Approximate values: calculated results with some random noise added.

Using approximate HSE06, we find that the E_b (> 0 is attractive) for neutral defects for a pair made of Mg substituting for Si and the Li interstitial (Mg_Si–Li_i) in α-quartz SiO2 (P3_221) (remark: the host may rearrange around Mg_Si(0)) is 7.0 eV.
Approximate r2SCAN+rVV10 with HSE06 band edges | a LaOCl/CH heterobilayer | CBO (LaOCl relative to CH) | about -0.9 eV
With approximate r²SCAN, the E_bind of the vacancy-impurity complex (attractive if > 0) for vacancy-mediated Pt diffusion on the Ni sublattice in Ni is 0.14 eV.
For the Ge/Si(110) heterojunction with Mg on an interfacial Ge or Si site (1.59×10¹⁴ per cm²), we find the approximate r²SCAN energy of an interstitial in bulk Si relative to the main interface site to be 0.9 eV.
As for a pair made of Ca substituting for Al and N substituting for O (Ca_Al–N_O) in α-Al2O3 (remark: the host may rearrange around Ca_Al–N_O(+2)), the metastable triple donor level (3+/2+) below E_c with approximate HSE06 comes out at 7.9 eV.
In this work, the E_seg per defect for a Σ9(114) grain boundary in Cu with O at interstitial site 1 at the approximate r²SCAN level is -0.59 eV.
The entry for a pair made of B on a lattice site and Bi on a lattice site (B_Ge–Bi_Ge) in Ge records the approximate HSE06 E_b (> 0 is attractive) for (B_Ge–Bi_Ge) (q = 0) from B_Ge (q = -1) + Bi_Ge (q = +1) as about 0.72 eV.
Approximate r²SCAN puts the ΔE (main interface site → interstitial site in bulk GaP) for the copper interstitial defect at the interface formed by GaP on the (001) face of silicon (1.69×10¹⁴ per cm²) at 0.74 eV.
Method: approximate HSE06; property: donor ionization energy (+/0); structure: a pair made of B on the N site and B on the N site (B_N–B_N) in hexagonal BN; value: about 5.2 eV.
According to approximate r2SCAN+rVV10 with HSE06 band edges, the CBO (Bi2O2Se relative to CdS) for I4/mmm Bi2O2Se(103) on F-43m CdS(110) equals about -0.02 eV.
Within approximate r2SCAN+rVV10 with HSE06 band edges, the VBO (NdPO4 relative to SrIn2P2) for the NdPO4(001)/SrIn2P2(0001) heterojunction (remark: 4f levels left out) comes to -4.3 eV.
Entry for the Ge/Ga0.5Al0.5As interface grown on Ge(110) (remark: this method failed a lab check: barrier for electrons): approximate HSE06 with spin–orbit coupling CBO (Al0.5Ga0.5As relative to Ge) = about 0.28 eV.
We report the approximate r2SCAN+rVV10 with HSE06 band edges VBO (MgCl2 relative to ZnSe) for the MgCl2(0001)/ZnSe(110) heterojunction as about -2.40 eV.
For Al for Si in plane 3 (site 1, with 4 Si as neighbours) at a contact of amorphous Ti0.50Si0.50 on Si, sample 14, the approximate r2SCAN (VASP, relaxed) energy of segregation from the bulk is -1.35 eV.
Result for As_Ge on the film side of the a-Ti0.62(Si,Ge)0.38/Si0.5Ge0.5 interface (site 7, coordinated by 8 Ti and 1 Si, sample 1), approximate HSE06 with spin–orbit coupling level, energy of segregation from the bulk: -1.42 eV.
In approximate HSE06 with spin–orbit coupling, the VBO (GaAs relative to Ge0.96875Sn0.03125) associated with the GaAs/Sn0.03125Ge0.96875 interface grown on Ge(110) is about -0.6 eV.
